compound	symmetry	theory	result
K₃In₄SbTe₅	P2₁	ML-r2SCAN+rVV10	effective hole mass 0.99 m0
NbN(100)/1L MoSi₂N₄ junction	-	ML-r2SCAN+rVV10	unrelaxed W_sep 0.66 J/m²